{"compound": "kotoite-type cobalt orthoborate", "system": "(100) surface plane, from the bulk band edges", "method": "ML-hybrid DFT (HSE06)", "ionization potential (IP) [eV]": 6.7}
{"compound": "ZrO2-SiO2-HfO2-TiO2 glass (molar ratio 36:26:21:17)", "method": "ML-DFT (r2SCAN)", "remark": "a learned potential made the glass", "zero-frequency dielectric constant": 16}